Estimates for ideal, clean interfaces

Crystal; Functional; Work of separation [J/m²]
P4/nmm ThOS(001) on top of Pnma CaZrO₃(010); ML-r2SCAN+rVV10; 0.98
I4₁/amd WB(001) on top of Pm3̄m LiTl(110); ML-r2SCAN+rVV10; 1.99